ML estimates for real and hypothetical materials (not first-principles results):

Within ML-r2SCAN, Ba$_{2}$MnN$_{3}$ (P-1, no. 2) is found to have an estimated derivative of the smallest direct gap with respect to ln V of 0.29 eV.

Al$_{12}$H$_{16}$Br$_{2}$N$_{2}$Na$_{2}$O$_{7}$S$_{2}$ (C2, no. 5) was studied in ML-r²SCAN+rVV10, where its electron effective mass for density of states calculations equals 0.79 m_0.

the interface of In$_{0.25}$Al$_{0.25}$Ga$_{0.5}$As with Ge, coherently strained to (001)-oriented InAs was studied in ML-HSE06 + spin-orbit coupling, where its estimated band gap E$_{g}$ of Ge equals 0.143 eV.

Within ML-r2SCAN, LiCd$_{2}$GaS$_{4}$ (Pmn2$_{1}$, no. 31) is found to have a mean atomic volume of 22.6 A^3/atom.

Within ML-r²SCAN+U shifted to the HSE06 gap, CoGa$_{2}$TiO$_{6}$ (R3, no. 146) is found to have a V$_{d}$ of 23.7.

Within ML-r²SCAN and r²SCAN+rVV10, Mo$_{2}$Se$_{3}$O (P-6m2, no. 187) is found to have a refraction index of 3.57.

the interface of GaAs$_{1-x}$P$_{x}$ (x = 0.3125) with Ge, coherently strained to (110)-oriented GaAs was studied in ML-HSE06 + spin-orbit coupling, where its estimated band gap E$_{g}$ of GaAs$_{0.6875}$P$_{0.3125}$ equals 1.50 eV.

MnNb$_{2}$CrPt$_{2}$O$_{9}$ (P-3m1, no. 164) (at 300 K) was studied in ML-r²SCAN+U, where its lattice thermal diffusivity α$_{L}$ equals 2.45 mm²/s.

Within ML-r²SCAN+rVV10, bcc W(100) with a cubic LaAlO$_{3}$(100) overlayer, fit 2 is found to have a minimum atom–atom distance between film and substrate of 2.02 Å.

Within ML-r2SCAN, a neutral Rh vacancy in RhNb3B4 (Pm-3m) (Rh-rich) is found to have an E$_{f}$ (unrelaxed) of 2.46 eV.

Magnesium incorporated on the scandium sublattice (Mg$_\text{Sc}$) in YScSe$_{3}$ (C2/m, no. 12) (in the growth that favours it most) was studied in ML-r²SCAN+rVV10 with HSE06 band edges (remark: further charges may be stable), where its defect formation energy of the +2 charge state for E$_{F}$ at the valence band edge equals 1.43 eV.

Within ML-r2SCAN, V$_{2}$AuNiSb$_{2}$ (P-4m2, no. 115) is found to have an abs((N_↑ − N_↓)/(N_↑ + N_↓)) at E$_{F}$ of 40.3 %.